Q: What does ML-r²SCAN give for Sb (space group Ia-3)?
A: The phonon free energy at 50 K is 16.6 meV per atom.